Compound	Symmetry	Theory	Refractive index at 589 nm
ordered Cs$_{0.5}$Li$_{0.5}$SrH$_{2}$F	P4/mmm	ML-r2SCAN shifted to the HSE06 gap	1.76
LiCaFeF6	P42nm	ML-r2SCAN shifted to the HSE06 gap	1.50
C$_{18}$H$_{32}$CdN$_{6}$O$_{8}$	C2	ML-r2SCAN+rVV10 shifted to the HSE06 gap	1.61
La3GaO6	Cmc21	ML-r2SCAN shifted to the HSE06 gap	1.97
Ni$_{2}$ZrO$_{5}$	P1	ML-r2SCAN+U	2.85
Sr2CrZrO6	I4/mmm	ML-r2SCAN+U shifted to the HSE06 gap	2.32
LuScH2Br4	P-6m2, No. 187	ML-r2SCAN+rVV10 shifted to the HSE06 gap	2.25
RuGeO$_{3}$	Cmcm	ML-r2SCAN+U shifted to the HSE06 gap	2.66
C$_{9}$H$_{10}$NO$_{12}$Pr	Cm	ML-r2SCAN+rVV10 shifted to the HSE06 gap	1.69
Rb$_{7}$Sn$_{7}$C$_{2}$Br$_{7}$Cl$_{14}$F$_{6}$	Cc	ML-r2SCAN+rVV10 shifted to the HSE06 gap	1.87
C$_{17}$H$_{14}$NOP	P$\bar{1}$	ML-r2SCAN+rVV10 shifted to the HSE06 gap	1.88
Cs$_{2}$TiP$_{4}$O$_{13}$	P$\bar{1}$	an ML model of an independent-particle absorption spectrum (r2SCAN, shifted to HSE06's gap)	1.67